crystalline TaN electrode on a-HfSiO4, interfacial oxygen 2 nm⁻² / ML-r2SCAN (remark: a learned potential made the glass; this method failed a lab check) / EWF: 5.45 eV
crystalline WZrC2 electrode on a-ZrO2, interfacial oxygen 7 nm⁻² / ML-r2SCAN (remark: a learned potential made the glass; this method failed a lab check) / EWF: 3.91 eV
Zr3Cu electrode on a-SiO2 / ML-r2SCAN (remark: a learned potential made the glass; this method failed a lab check) / EWF: 3.72 eV
largely disordered Au3Ba electrode on a-ZrO2, interfacial oxygen 7 nm⁻² / ML-r2SCAN (remark: a learned potential made the glass; this method failed a lab check) / EWF: 4.82 eV
largely disordered Al3Ir electrode on a-HfO2, interfacial oxygen 4.5 nm⁻² / ML-r2SCAN (remark: a learned potential made the glass; this method failed a lab check) / EWF: 3.54 eV
crystalline WSnN2 electrode on a-Al2O3 / ML-r2SCAN (remark: a learned potential made the glass; this method failed a lab check) / EWF: 4.42 eV
CuRe electrode on a-Al2O3, interfacial oxygen 7 nm⁻² / ML-r2SCAN (remark: a learned potential made the glass; this method failed a lab check) / EWF: 5.45 eV
YRu electrode on a-SiO2 / ML-r2SCAN (remark: a learned potential made the glass; this method failed a lab check) / EWF: 3.22 eV
NbSi3 electrode on a-ZrO2, interfacial oxygen 2 nm⁻² / ML-r2SCAN (remark: a learned potential made the glass; this method failed a lab check) / EWF: 3.92 eV
largely disordered NiSc electrode on a-ZrO2, interfacial oxygen 2 nm⁻² / ML-r2SCAN (remark: a learned potential made the glass; this method failed a lab check) / EWF: 3.51 eV
crystalline Pd electrode on a-HfO2 / ML-r2SCAN (remark: a learned potential made the glass; this method failed a lab check) / EWF: 5.17 eV
CrHf on amorphous HfO2 / ML-r2SCAN (remark: a learned potential made the glass; this method failed a lab check) / EWF: 3.55 eV
crystalline IrNb on amorphous HfO2 / ML-r2SCAN (remark: a learned potential made the glass; this method failed a lab check) / EWF: 4.19 eV
Mn3Al electrode on a-HfO2 / ML-r2SCAN (remark: a learned potential made the glass; this method failed a lab check) / EWF: 3.74 eV
Hf3Zn electrode on a-Al2O3 / ML-r2SCAN (remark: a learned potential made the glass; this method failed a lab check) / EWF: 3.70 eV
InAl electrode on a-HfSiO4 / ML-r2SCAN (remark: a learned potential made the glass; this method failed a lab check) / EWF: 4.07 eV
crystalline Ta3NbN4 electrode on a-HfO2 / ML-r2SCAN (remark: a learned potential made the glass; this method failed a lab check) / EWF: 4.62 eV
NiPt on amorphous ZrO2 / ML-r2SCAN (remark: a learned potential made the glass; this method failed a lab check) / EWF: 4.83 eV
FeAu electrode on a-ZrO2 / ML-r2SCAN (remark: a learned potential made the glass; this method failed a lab check) / EWF: 4.57 eV
NiPb electrode on a-HfO2 / ML-r2SCAN (remark: a learned potential made the glass; this method failed a lab check) / EWF: 4.20 eV
largely disordered TiNb electrode on a-HfO2, interfacial oxygen 4.5 nm⁻² / ML-r2SCAN (remark: a learned potential made the glass; this method failed a lab check) / EWF: 3.72 eV
SrTi electrode on a-HfO2 / ML-r2SCAN (remark: a learned potential made the glass; this method failed a lab check) / EWF: 3.26 eV
BeY electrode on a-SiO2 / ML-r2SCAN (remark: a learned potential made the glass; this method failed a lab check) / EWF: 3.18 eV
Pt3Bi electrode on a-Al2O3, interfacial oxygen 2 nm⁻² / ML-r2SCAN (remark: a learned potential made the glass; this method failed a lab check) / EWF: 5.08 eV